Estimates from a network trained on simulations for real and hypothetical materials (not calculations).

compound, functional, n-type Schottky barrier [eV]
Rh(001)/β-gallia-structured Ga2O3(010) interface, ML-r²SCAN+rVV10 with HSE06 band edges, 1.32
Bi(0001)/Li3PO4(110) interface, ML-r²SCAN+rVV10 with HSE06 band edges, 5.10
Pd(001)/WO3(−101) interface, ML-r²SCAN+rVV10 with HSE06 band edges, 0.10
CuAu(101)/La2O3(0001) interface, ML-r²SCAN+rVV10 with HSE06 band edges, 2.65
Nb(110) on LiAlO2(100) (γ-LiAlO2 structure), ML-r²SCAN+rVV10 with HSE06 band edges, 1.92
CuZn(110)/Li3PO4(110) interface, ML-r²SCAN+rVV10 with HSE06 band edges, 4.79
TiAl(101) on SnO2(110) (rutile structure), ML-r²SCAN+rVV10 with HSE06 band edges, -0.51
Ir(001)/WO3(001) interface, ML-r²SCAN+rVV10 with HSE06 band edges, 0.27
Sn(100)/ZnAl2O4(001) interface, ML-r²SCAN+rVV10 with HSE06 band edges, 2.49
Bi(0001)/ZnAl2O4(001) interface, ML-r²SCAN+rVV10 with HSE06 band edges, 2.68
CuAu(101) on CaZrO3(001) (orthorhombic perovskite structure), ML-r²SCAN+rVV10 with HSE06 band edges, 2.24
Co(0001)/Y2Si2O7(111) interface, ML-r²SCAN+rVV10 with HSE06 band edges, 2.46
TiN(001)/LaPO4(001) interface, ML-r²SCAN+rVV10 with HSE06 band edges, 2.09
Al3Sc(111) on Ta3N5(011) (pseudobrookite structure), ML-r²SCAN+rVV10 with HSE06 band edges, 0.07
Cu(001)/quartz-structured SiO2(0001) interface, ML-r²SCAN+rVV10 with HSE06 band edges, 2.31
K(110)/SrHfO3(001) interface, ML-r²SCAN+rVV10 with HSE06 band edges, 1.01
Cr(110) on Si3N4(0001) (β-silicon nitride structure), ML-r²SCAN+rVV10 with HSE06 band edges, 3.53
Ru(0001) on LiYF4(101) (scheelite structure), ML-r²SCAN+rVV10 with HSE06 band edges, 4.27
Pt(111)/KCl(110) interface, ML-r²SCAN+rVV10 with HSE06 band edges, 3.48
NiAl(110)/Sr-terminated SrHfO3(010) interface, ML-r²SCAN+rVV10 with HSE06 band edges, 2.05
Pt(111)/KMgF3(110) interface, ML-r²SCAN+rVV10 with HSE06 band edges, 4.47
Cu(001) on ZrO2(−111) (baddeleyite structure), ML-r²SCAN+rVV10 with HSE06 band edges, 1.43
NiAl(110)/ZnO(11−20) interface, ML-r²SCAN+rVV10 with HSE06 band edges, -0.07
Ru(0001)/LaScO3(010) interface, ML-r²SCAN+rVV10 with HSE06 band edges, 3.04